Ta3Ca/a-ZrO2 gate stack, with 4.5 O/nm² at the interface by ML-DFT-r2SCAN (remark: a learned potential made the glass; this method failed a lab check) => eWF 3.54 eV
La2Sc3Cu4NiGe7 (Cmcm, No. 63) by ML-DFT (LDA) => bulk modulus B 115 GPa